crystal, functional, volumetric mass density [g/cm3]
a-Te₆₄Sb₂₁Si₁₁Ge₄, an ML model of a learned potential, 5.4
"a-SiO₂-TiO₂-Y₂O₃ (36 mol% TiO₂ and 12.4 mol% Y₂O₃, balance SiO₂)", an ML model of a learned potential, 3.5
amorphous Ge18Sb10S72, an ML model of a learned potential, 2.8
amorphous As56Ta44 oxynitride with 33% N, an ML model of a learned potential, 5.7